magnesium lanthanum rhenium nitride MgLaReN4 (P21/m, No. 11)
functional: ML-r²SCAN
cohesive energy: 5.6 eV atom⁻¹

barium zirconium oxide BaZrO3 (C2/c, No. 15), F substitutional on O, at the chemical potential limit most favorable to the defect
functional: ML-r2SCAN with HSE06 band edges
remark: further charges may be stable
E_form at the VBM (q = +1): -3.9 eV

copper strontium plutonium oxide CuSr2PuO6 (P21/c, No. 14)
functional: ML-r2SCAN shifted to the HSE06 gap
α_dir(589 nm): 0 per μm

potassium magnesium beryllium fluoride KMgBe3F9 (P-6c2, No. 188)
functional: ML-r²SCAN
maximum g33 over all directions: 22 mV m/N

Ag2AuGa intermetallic (R-3, No. 148)
functional: ML-r²SCAN
633 nm reflectance: 74 %

Ta4Nb3Ni3Rh4 intermetallic (I4/mmm, No. 139)
functional: ML-r²SCAN
interband ε2 averaged over 800–2500 nm: 49

calcium titanium antimonide CaTiSb (I4/mmm, No. 139)
functional: ML-r2SCAN+rVV10
spin-orbit-corrected formation energy per atom: -0.8 eV atom⁻¹

BaLaNi3Ag2Pd3 (C2, No. 5)
functional: ML-r²SCAN
650 nm reflectance: 55 %

K8CaCdMo4ReO20(AsO4) (P1, No. 1)
functional: ML-r²SCAN
average volume per atom: 18 Å³ per atom

zirconium copper germanide ZrCuGe (I4/mmm, No. 139)
functional: ML-r²SCAN
average volume per atom: 16 Å³ per atom

Ta2Mo4Pd12Au3 (C2/m)
functional: ML-r²SCAN
maximum local moment m_max: 0.6 μ_B

yttrium tin antimonide Y2SnSb4 (P-4m2, No. 115)
functional: ML-r2SCAN+rVV10
spin-orbit-corrected formation energy per atom: -0.7 eV atom⁻¹

rubidium calcium bromide Rb6CaBr8 (R-3, No. 148)
functional: ML-r2SCAN+rVV10
in-plane (ab) electron effective mass: 0.4 m_0

Fe3HgTe2O11 (P21, No. 4)
functional: ML-r2SCAN+U
predicted slope of the minimum direct gap vs. ln(V/V0): -3.2 eV

orthorhombic Cu2MnGeSe4
functional: ML-HSE06
predicted band gap including spin-orbit coupling: 1.3 eV

C4H7Cl3O (P21/c, No. 14), C-on-O antisite defect, at the chemical potential limit most favorable to the defect
functional: ML-r2SCAN+rVV10 with HSE06 band edges
remark: further charges may be stable
E_form at the VBM (q = +2): 1.2 eV